formula & method & remark & modulus of elasticity [GPa] \\
\hline
amorphous Ge40Se49Te11 & ML-r²SCAN+rVV10 & a learned potential made the glass & 22 \\